Machine-learning estimates, not calculations

Compound; Space group; System; Functional; Result
ZrSiO4; I41/amd; one Ti atom in place of a host Zr atom and an interstitial F atom side by side; estimated HSE06; binding energy of the pair in charge state +1 0.35 eV
rutile SnO2; -; Mo substituting for Sn next to the Sb_Sn substitutional defect; ML-estimated HSE06; energy lowering upon pairing, Mo_Sn(+2) + Sb_Sn(+1) → Mo_Sn–Sb_Sn(+3) -0.67 eV
tetragonal GeO2; -; Zn on Ge's site next to interstitial C; ML-estimated HSE06; E_B (neutral) 5.75 eV
wurtzite AlN; -; Sn_Al-H_i complex; ML-predicted HSE06; association energy for Sn_Al(-1) + H_i(-1) → Sn_Al–H_i(-2) -0.09 eV
monoclinic HfO2; -; vanadium interstitial next to a C interstitial; ML-HSE06 hybrid DFT; binding energy (positive if they attract) (between neutral defects) 2.47 eV
diamond-cubic Ge; Fd-3m; Ba_Ge-Mg_Ge complex; ML-HSE06; charge-conserving binding energy for Ba_Ge(+2) + Mg_Ge(-2) → Ba_Ge–Mg_Ge(0) 1.87 eV
rock-salt MgO; -; B at a Mg site paired with Sr in place of one Mg atom; ML-estimated HSE06; association energy for B_Mg(-1) + Sr_Mg(0) → B_Mg–Sr_Mg(-1) 0.72 eV
zinc-blende GaAs; -; C_As-Mn_Ga pair; ML-estimated HSE06; Fermi-level-dependent binding energy at the valence band's top 0.35 eV